ML-DFT (r2SCAN) gives intermetallic Al₁₂FeCo₁₅Pt₃ [P4/mmm] a formation enthalpy of -0.53 eV atom⁻¹.
ML-DFT (r2SCAN) predicts that the Al₂O₃/PtSr interface, with 2 interfacial O atoms per nm² (remark: a learned potential made the glass; this method failed a lab check) has an effective work function of the metal on the dielectric of 3.50 eV.
ML-DFT (r2SCAN) predicts that In₃₉S₁₄Se₃₆Y₁₁ glass (remark: a learned potential made the glass) has an ε(0) of 21.7.
ML-r2SCAN+D3 predicts that Ge₂₉S₃₂Se₃₉ glass (remark: a learned potential made the glass) has an estimated band gap excluding tail states of 1.99 eV.
ML-r2SCAN+rVV10 gives Cu₄TeSe₃ [P6/mmm] a bulk modulus B of 71 GPa.
ML-r2SCAN+rVV10 predicts that HfScSbP [R3m] has a G of 59 GPa.
ML-DFT (r2SCAN) predicts that Sr2SnSe(PSe4)2 [C2/c] (at 300 K) has a lattice thermal conductivity κ_pure of isotopically pure material of 0.48 W/(m·K).
ML-DFT (r2SCAN) predicts that TaON [P2₁/c] (temperature: 300) has a r2SCAN-BTE orientationally averaged lattice thermal conductivity at room temperature in the isotopically pure limit of 24.5 W/(m·K).